Surrogate-model predictions

1. CoAl(110) coating on CoSi(110): ML-estimated r2SCAN+rVV10 (remark: this method has passed no lab check, and failed one on pairs that react) reversible work per unit area to separate the interface into two free surfaces 3.24 J/m^2
2. TiB(101)/VH<sub>2</sub>(111): ML-estimated r2SCAN+rVV10 work per unit area to separate the interface into two free surfaces 3.44 J/m^2
3. TiW(100) [bcc (100)]/Ti<sub>2</sub>AlC(0001): ML-estimated r2SCAN+rVV10 work per unit area to separate the interface into two free surfaces 3.73 J/m^2
4. NdCd(111)/Pt<sub>2</sub>Si(101): ML-estimated r2SCAN+rVV10 work per unit area to separate the interface into two free surfaces 3.05 J/m^2
5. I4/mmm TaNi2(110) on P4/nmm WO3(001): ML-estimated r2SCAN+rVV10 (remark: this method failed a lab check: work of separation) work per unit area to separate the interface into two free surfaces 1.44 J/m^2
6. HfB<sub>2</sub>(10-11)/LaYO<sub>3</sub>(001): ML-estimated r2SCAN+rVV10 (remark: this method failed a lab check: work of separation) work per unit area to separate the interface into two free surfaces 1.97 J/m^2
7. Al(001) on CaSnO3(001) (orthorhombic perovskite structure): ML-estimated r2SCAN+rVV10 (remark: this method failed a lab check: a work of adhesion's change between two substrates) reversible work per unit area to separate the interface into two free surfaces 2.5 J/m^2
8. Sb(0001) coating on SrSnO<sub>3</sub>(001): ML-estimated r2SCAN+rVV10 (remark: this method failed a lab check: a work of adhesion's change between two substrates) reversible work per unit area to separate the interface into two free surfaces 0.62 J/m^2
9. ZrGe<sub>2</sub>(001)/DyH<sub>2</sub>(110): ML-estimated r2SCAN+rVV10 work per unit area to separate the interface into two free surfaces 1.6 J/m^2
10. NbSe<sub>2</sub>(0001)/tetragonal GeO<sub>2</sub>(101): ML-estimated r2SCAN+rVV10 (remark: this method failed a lab check: work of separation) work per unit area to separate the interface into two free surfaces 0.29 J/m^2
11. Ti(0001)/Ni<sub>3</sub>Si(111): ML-estimated r2SCAN+rVV10 work per unit area to separate the interface into two free surfaces 5.16 J/m^2
12. Lu(0001)/BaZrO<sub>3</sub>(100): ML-estimated r2SCAN+rVV10 (remark: this method failed a lab check: work of separation) work per unit area to separate the interface into two free surfaces 1.93 J/m^2